# Predictions of a model fitted to DFT for known or invented materials (not first-principles results)

## trigonal Sc3Ag2Zn (space group P-3m1)
ML-r²SCAN results
plasma frequency: 4.2 eV

## trigonal Sc9In3O2 (space group P-3m1)
ML-r²SCAN results
plasma frequency: 2.1 eV